Surrogate-model predictions for known or invented materials (not calculations)

ML-r²SCAN+U predicts that a (-111) slab of C15H12N4O (space group P-1) has a VBM depth below vacuum of 5.5 eV. ML-r2SCAN meta-GGA gives a (110) slab of RbLiCaMgP2 (space group C2/c) a VBM depth below vacuum of 2.8 eV.